# Output of a DFT surrogate for real and hypothetical materials

We ran ML-PBEsol on X1-YSO and found that its B0 is 131 GPa. When SnCu4Pd4 (space group I4/mmm, tetragonal) is calculated with ML-r²SCAN, the B0 is 164 GPa.